Neural-network predictions for possibly hypothetical materials

Task: estimate the ML-r2SCAN+rVV10 result for MgAuInS₂ in P-1.
Answer: electron mass (along c) 0.38 m_e

Task: estimate the ML-r²SCAN result for LaTiSbO₆ in P312.
Answer: electron mass (along c) 2.42 m_e